Machine-learning estimates (not calculations):

[ML-HSE06] Cs4La3YO8 [R-3m, No. 166]: predicted bandgap energy = 3.8 eV
[ML-HSE06] VKF6 [R-3m, No. 166]: predicted bandgap energy = 5.0 eV